Zr$_2$Ir$_9$Bi in P4/mmm, #123 by ML-r²SCAN → largest principal plasma frequency 4.65 eV